Machine-learning estimates, not calculations

Silicon hopping via vacancies in Y2O3 (Ia-3) (bixbyite, on O's site, paired with a vacancy of O, charge -2) was studied in ML-estimated r2SCAN, where its migration energy equals 3.07 eV.

La on Al's site next to interstitial Li in sapphire (Al2O3) was studied in estimated HSE06 (remark: shallow levels aren't counted), where its E(+3/+2) − E_VBM equals 0.08 eV.

Within surrogate HSE06, an extra, interstitial Li atom beside N in place of one O atom in Cu2O (Pn-3m) is found to have a binding energy associated with N_O(0) + Li_i(+1) → N_O–Li_i(+1) of 0.22 eV.

S migration by the vacancy mechanism in InP (F-43m) (zinc-blende, on P's site, paired with a vacancy of P, charge -2) was studied in ML-predicted r2SCAN, where its activation energy for migration equals 2.44 eV.

Within ML-estimated HSE06, Ag occupying one Si site next to Se substituting for Si in diamond cubic Si (Fd-3m) (remark: shallow levels aren't counted) is found to have a ε(0/-1) above the valence band maximum of 0.96 eV.

A lithium atom occupying a magnesium site beside calcium at a magnesium site in MgO (Fm-3m) was studied in ML-predicted HSE06, where its energy released by the reaction Ca_Mg(0) + Li_Mg(0) → Ca_Mg–Li_Mg(0) equals 0.36 eV.

Cd replacing a Ga atom next to Zn substituting for Ga in wurtzite GaN was studied in ML-HSE06, where its binding energy (attraction positive) for Cd_Ga(0) + Zn_Ga(0) → Cd_Ga–Zn_Ga(0) equals 0.36 eV.

Within ML-r2SCAN, Co in interstitial configuration in charge state +1 in BN (F-43m) (zinc-blende) is found to have an energy barrier for diffusion (excluding formation) of 0.93 eV.

Within estimated HSE06, Si on the Zr sublattice as a nearest neighbour of one Sb atom in place of a host Zr atom in baddeleyite (ZrO2) is found to have a fixed-charge binding energy for Sb_Zr(-1) + Si_Zr(-2) → Sb_Zr–Si_Zr(-3) of -0.06 eV.

One S atom in place of a host As atom directly beside a single S atom replacing As in zinc-blende BAs was studied in ML-HSE06, where its binding energy (positive if they attract) (between neutral defects) equals 1.08 eV.

The nearest-neighbour configuration of a vacancy on the Si sublattice and interstitial N in α-quartz SiO2 was studied in ML-predicted HSE06, where its binding energy (positive if they attract) (v_Si(0) + N_i(+2) → v_Si–N_i(+2)) equals 4.36 eV.

Within ML-predicted HSE06, the 1NN complex of a single Hf vacancy with a single N interstitial in m-HfO2 is found to have a pair binding energy at total charge -5 of -0.01 eV.

Within ML-estimated HSE06, W on Si's site next to interstitial Be in zircon-type HfSiO4 (remark: shallow levels aren't counted) is found to have a position of the 0/-1 level above the VBM of 5.76 eV.

Within ML-predicted HSE06, O on the N site beside O on the N site in 2H-AlN (remark: shallow levels aren't counted) is found to have a +2/0 level, VBM-referenced of 4.26 eV.

Within estimated HSE06, an interstitial O atom as a nearest neighbour of substitutional Zr on the Si site in β-Si3N4 (P63/m) (remark: shallow levels aren't counted) is found to have a 0/-2 level below the conduction band minimum of 3.45 eV.

Within ML-estimated HSE06, indium in place of one silicon atom next to substitutional palladium on the germanium sublattice in SiGe, ordered as zinc blende (the real alloy is random) (remark: shallow levels aren't counted) is found to have a transition level above valence band (-1/-2) of 1 eV.